A fitted model's guesses for known or invented materials.

ML-DFT (r2SCAN) gives Ba3LaInO6 [#167] a splitting of the top two valence bands of 0.000 eV.
ML-r2SCAN+rVV10 predicts that Sn2CdO2F2 [C2/m] has a splitting of the top two valence bands of 0.930 eV.
ML-r2SCAN+rVV10 predicts that RbMgAlSb2 [#12] has a splitting of the top two valence bands of 0.038 eV.
ML-r2SCAN+rVV10 predicts that C11H9N5O8 [Cc] has a splitting of the top two valence bands of 0.001 eV.
ML-DFT (r2SCAN) gives AgScS2 [#166] a splitting of the top two valence bands of 0.006 eV.
ML-r2SCAN+rVV10 predicts that MgPb2Br6 [#166] has a splitting of the top two valence bands of 0.046 eV.
ML-DFT (r2SCAN) predicts that Sr5Al3F19 [#87] has a splitting of the top two valence bands of 0.001 eV.
ML-r2SCAN+rVV10 predicts that CaTl3S6I3O25 [C2/m] has a splitting of the top two valence bands of 0.030 eV.
ML-r2SCAN+rVV10 predicts that CsVOBr4 [#5] has a splitting of the top two valence bands of 0.081 eV.
ML-r2SCAN+rVV10 gives TlAlS2 [C2/c] a splitting of the top two valence bands of 0.476 eV.
ML-DFT (r2SCAN) predicts that MnSc4Se7 [Cm] has a splitting of the top two valence bands of 0.106 eV.
ML-DFT (r2SCAN) gives YAlO2Se [P4mm] a splitting of the top two valence bands of 0.007 eV.
ML-r2SCAN+rVV10 gives Cs2US4 [#139] a splitting of the top two valence bands of 0.090 eV.
ML-DFT (r2SCAN) predicts that AgDyCr2O8 [#119] has a splitting of the top two valence bands of 0.487 eV.
ML-r2SCAN+rVV10 gives Sr2CdO2At2 [#12] a splitting of the top two valence bands of 0.049 eV.
ML-r2SCAN+rVV10 gives C17H15CuNO4 [P-1] a splitting of the top two valence bands of 0.152 eV.
ML-DFT (r2SCAN) gives K4SbAs3Se5 [Fmm2] a splitting of the top two valence bands of 0.113 eV.
ML-r2SCAN+rVV10 gives CaPb4Cl10 [#166] a splitting of the top two valence bands of 0.007 eV.
ML-DFT (r2SCAN) gives Ba5Ta4O15 [#164] a splitting of the top two valence bands of 0.001 eV.
ML-r2SCAN+rVV10 gives C8H8N18O8 [#2] a splitting of the top two valence bands of 0.147 eV.
ML-DFT (r2SCAN) gives K3ScSn2O7 [#194] a splitting of the top two valence bands of 0.001 eV.
ML-r2SCAN+rVV10 gives ordered Na0.6Li0.4I0.6Br0.4 [#139] a splitting of the top two valence bands of 0.000 eV.
ML-DFT (r2SCAN) gives ordered Mg0.8Zn0.2O [#79] a splitting of the top two valence bands of 0.080 eV.
ML-DFT (r2SCAN) predicts that Mg4ZrN4 [#2] has a splitting of the top two valence bands of 0.094 eV.